Surrogate-model predictions

| Compound | Space group | Case | Theory | Remark | Result |
|---|---|---|---|---|---|
| GaSb | - | Pt diffusing interstitially, charge state 0 | ML-estimated DFT-r2SCAN | - | migration barrier 0.51 eV |
| theta-Al2O3 | - | nearest-neighbor F(O)–Zr(Al) pair | ML-estimated DFT-HSE06 | shallow levels aren't counted | transition level above valence band (+2/+1) 4.51 eV |
| zinc-blende SiGe | F-43m | nearest-neighbor Al(Si)–Sb(Si) pair, an ordered alloy | ML-estimated DFT-HSE06 | - | binding energy (positive if they attract) (Al_Si(-1) + Sb_Si(+1) → Al_Si–Sb_Si(0)) 0.27 eV |
| α-BeO | - | nearest-neighbor Cu(i)–Cu(i) pair | ML-estimated DFT-HSE06 | shallow levels aren't counted | transition level above valence band (+2/0) 6.16 eV |
| AlAs | - | nearest-neighbor La(Al)–Zn(Al) pair | ML-predicted DFT-HSE06 | shallow levels aren't counted | transition level below conduction band (0/-1) 1.98 eV |
| GaAs | - | nearest-neighbor Al(Ga)–v(As) pair | ML-DFT-HSE06 | - | binding energy (positive if they attract) (between neutral defects) 0.25 eV |
| 2H-WSe2 | - | nearest-neighbor F(Se)–v(Se) pair | surrogate DFT-HSE06 | shallow levels aren't counted | transition level above valence band (+1/0) 0.63 eV |
| InP | - | nearest-neighbor P(In)–Sc(In) pair | ML-predicted DFT-HSE06 | - | binding energy (positive if they attract) (Fermi level at mid-gap) 0.04 eV |
| zircon (ZrSiO4) | - | nearest-neighbor Sc(Si)–F(i) pair | ML-estimated DFT-HSE06 | shallow levels aren't counted | transition level below conduction band (+1/0) 6.1 eV |
| h-BN | P63/mmc | nearest-neighbor Ti(B)–Fe(i) pair | ML-predicted DFT-HSE06 | - | binding energy (positive if they attract) (Ti_B(0) + Fe_i(0) → Ti_B–Fe_i(0)) 1.48 eV |
| ZnO | - | S diffusing interstitially, charge state -2 | ML-DFT-r2SCAN | - | migration barrier 1 eV |
| rhombohedral perovskite LaAlO3 | - | nearest-neighbor Ca(La)–Ge(Al) pair | ML-estimated DFT-HSE06 | - | binding energy (positive if they attract) (Fermi level at the conduction band's bottom) 0.02 eV |
| GaN | - | nearest-neighbor C(Ga)–F(i) pair | surrogate DFT-HSE06 | - | binding energy (positive if they attract) (Fermi level at the conduction band's bottom) 1.48 eV |
| alpha-quartz SiO2 | P3221 | Be on Si's site next to S on O's site | ML-DFT-HSE06 | shallow levels aren't counted | transition level above valence band (0/-1) 3.97 eV |
| beta-Ga2O3 | C2/m | nearest-neighbor Nb(Ga)–W(Ga) pair | ML-DFT-HSE06 | - | binding energy (positive if they attract) (Nb_Ga(+2) + W_Ga(+1) → Nb_Ga–W_Ga(+3)) -0.6 eV |
| 4H-SiC | P63mc | nearest-neighbor Ba(Si)–Si(i) pair | ML-estimated DFT-HSE06 | shallow levels aren't counted | transition level above valence band (0/-1) 3.11 eV |